# Neural-network predictions for possibly hypothetical materials (not calculations)

ML-r2SCAN+rVV10 predicts that Pnma LaLuO3(100) on R-3m Ca2PI(10-14) has a shortest distance across the interface of 2.2 angstrom.
ML-r²SCAN predicts that Pu₂Pd₃Au (P4mm, No. 99) has an interconnect figure of merit ρλ of 27 ×10⁻¹⁶ Ω m².
ML-r2SCAN+rVV10 shifted to the HSE06 gap predicts that Ba₂SnTe₃ (C2/m, No. 12) has an α_direct at λ = 589 nm of 0 per μm.
ML-r²SCAN gives Mg2GeSiN4 (I-4) a m* of holes parallel to the (001) plane of 1.9 m_e.